Properties predicted by machine learning for real and hypothetical materials (not simulated directly)

* amorphous Sb28Te19Se53: ML-r2SCAN+rVV10 (remark: a learned potential made the glass) Young's modulus (Y) 19.3 GPa
* Ta-Ti glass (43 at.% Ti, balance Ta): ML-DFT (r2SCAN) (remark: a learned potential made the glass; the modulus is about 15% above a fully relaxed glass's) Young's modulus (Y) 108 GPa
* amorphous P42Ga39Te19 oxide: ML-r2SCAN+rVV10 (remark: a learned potential made the glass) Young's modulus (Y) 55 GPa
* amorphous In-Zn-Zr-Al-O (cation ratio In:Zn:Zr:Al = 45:23:17:15): ML-r2SCAN+rVV10 (remark: a learned potential made the glass) Young's modulus (Y) 111 GPa
* amorphous Ta-W-Ge-Al-O (cation ratio Ta:W:Ge:Al = 48:25:21:6): ML-r2SCAN+rVV10 (remark: a learned potential made the glass) Young's modulus (Y) 61 GPa
* amorphous In37Y11As6Lu46: ML-r2SCAN+rVV10 (remark: a learned potential made the glass) Young's modulus (Y) 62 GPa
* amorphous Al-Si-Y-O (cation ratio Al:Si:Y = 44:42:14): ML-r2SCAN+rVV10 (remark: a learned potential made the glass) Young's modulus (Y) 98 GPa
* amorphous Zr65Si35 oxide: ML-r2SCAN+rVV10 (remark: a learned potential made the glass) Young's modulus (Y) 107 GPa
* amorphous Mg-Si-Al-O (cation ratio Mg:Si:Al = 42:33:25): ML-r2SCAN+rVV10 (remark: a learned potential made the glass) Young's modulus (Y) 108 GPa
* amorphous Ge83Si12La5 oxide: ML-r2SCAN+rVV10 (remark: a learned potential made the glass) Young's modulus (Y) 48.7 GPa
* amorphous (Zr0.52Te0.25Si0.23)O2: ML-r2SCAN+rVV10 (remark: a learned potential made the glass) Young's modulus (Y) 81 GPa
* amorphous Si-H-O (35 at.% H and 6 at.% O, balance Si, mass density 1.844 g cm⁻³): ML-r2SCAN+rVV10 (remark: a learned potential made the glass) Young's modulus (Y) 50.1 GPa
* amorphous Fe57Hf23Zr20 oxide: ML-r2SCAN+rVV10 (remark: a learned potential made the glass) Young's modulus (Y) 119 GPa
* amorphous Zr72Si28 oxynitride with 40% N: ML-r2SCAN+rVV10 (remark: a learned potential made the glass) Young's modulus (Y) 141 GPa
* amorphous Ge54Ca46 oxide: ML-r2SCAN+rVV10 (remark: a learned potential made the glass) Young's modulus (Y) 70 GPa
* amorphous S42Se58: ML-r2SCAN+rVV10 (remark: a learned potential made the glass) Young's modulus (Y) 10.6 GPa
* Ni-Ta-Co glass (39 at.% Ta and 3 at.% Co, balance Ni): ML-DFT (r2SCAN) (remark: a learned potential made the glass; the modulus is about 15% above a fully relaxed glass's) Young's modulus (Y) 148 GPa
* amorphous Te-Sb-Ag (34 at.% Sb and 12 at.% Ag, balance Te): ML-r2SCAN+rVV10 (remark: a learned potential made the glass) Young's modulus (Y) 24.5 GPa
* amorphous Zr47Ta30Bi23 oxide: ML-r2SCAN+rVV10 (remark: a learned potential made the glass) Young's modulus (Y) 98 GPa
* amorphous Ti-Sn-Bi-O (cation ratio Ti:Sn:Bi = 78:18:4): ML-r2SCAN+rVV10 (remark: a learned potential made the glass) Young's modulus (Y) 120 GPa
* amorphous Se-In-Ge-Te (17 at.% In, 16 at.% Ge and 6 at.% Te, balance Se): ML-r2SCAN+rVV10 (remark: a learned potential made the glass) Young's modulus (Y) 22.3 GPa
* amorphous Al55Mn45 oxide: ML-r2SCAN+rVV10 (remark: a learned potential made the glass) Young's modulus (Y) 88 GPa
* amorphous Zr26.3Hf9.2O51.6N12.9: ML-r2SCAN+rVV10 (remark: a learned potential made the glass) Young's modulus (Y) 149 GPa
* amorphous Hf-Ta-Si-O (cation ratio Hf:Ta:Si = 59:33:8): ML-r2SCAN+rVV10 (remark: a learned potential made the glass) Young's modulus (Y) 121 GPa